Machine-learning estimates, not calculations

Formula & Method & Separation work [J/m2] \\
\hline
hexagonal Pm (0001)/orthorhombic CoGe$_{2}$ (110) interface & estimated r2SCAN+rVV10 & 3.45 \\
orthorhombic CaTiO$_{3}$ (100)/tetragonal AgTcO$_{4}$ (001) interface & estimated r2SCAN+rVV10 & 0.9 \\